Estimated by a model fitted to DFT

Q: What does surrogate HSE06 give for the Sb_C-C_i complex in 4H-SiC (P63mc)?
A: The binding energy for Sb_C(+1) + C_i(-2) → Sb_C–C_i(-1) is 1.38 eV.

Task: estimate the ML-predicted HSE06 result for interstitial Cu next to interstitial K in monoclinic HfO2.
Answer: fixed-charge binding energy for Cu_i(+1) + K_i(+1) → Cu_i–K_i(+2) -0.02 eV

Q: What does ML-HSE06 give for Nb on the Ga site beside a C atom occupying a N site in wurtzite GaN (P63mc)?
A: The complex binding energy with E_F at the valence band's top is 0.39 eV.